formula & space group & case & functional & remark & result \\
\hline
largely disordered Au3Cr/hafnium oxide interface, with 7 interfacial O atoms per nm² & - & - & ML-r²SCAN & a learned potential made the glass & unrelaxed work of separation 3.11 J/m² \\
orthorhombic ScAl3In4ReAg & Cmcm & - & ML-r²SCAN & - & formation energy -0.17 eV/atom \\
Co2BeSi & Fm-3m & - & ML-r²SCAN & - & resistivity at 300 K 4.8 μΩ cm \\
palladium diselenide monolayer on a cadmium(0001) electrode & - & - & ML-r²SCAN+rVV10 with HSE06 band edges & this method failed a lab check & electron barrier 0.60 eV \\
BeGe2 & P42/mnm & - & ML-r²SCAN & - & shear modulus 45.1 GPa \\
VPt2/In2AsP(110) interface & - & - & ML-r²SCAN with HSE06 band edges & this method failed a lab check & electron barrier -0.03 eV \\
rhombohedral YNbF6 & R3 & - & ML-r²SCAN & - & shear modulus 10.0 GPa \\
trigonal TiSiC2 & P3m1 & (0001) surface plane & ML-r²SCAN & - & work function 5.10 eV \\
monoclinic MgAl2GeAs4 & P2_1/m & - & ML-HSEsol & without LO-TO splitting & highest zone-center phonon 384 cm-1 \\
junction between Sr0.5Pb0.5HfO3 and sodium antimonate, pseudomorphic on SrTiO3(001) & - & - & an ML model of a dielectric-dependent hybrid+SOC & this method failed a lab check & hole barrier from the first layer into the second 1.71 eV \\
amorphous 79.4SiO2–9.3TiO2–8.2MgO–3.1Y2O3 (mol%) & - & - & an ML model of a learned potential & - & density 2.45 g/cm³ \\
Rb3K2TlI6 & C2/m & - & ML-r²SCAN+rVV10 & - & formation energy -1.52 eV/atom \\